1. FeBaTiSi2 in I-4m2: ML-HSE estimated Eg 0.0 eV
2. NaSbO5H4 in P-1: ML-HSE estimated Eg 5.1 eV
3. C14H18Br2I2N2 in P-1: ML-HSE estimated Eg 3.5 eV
4. AlO(NO3) in P21: ML-HSE estimated Eg 5.4 eV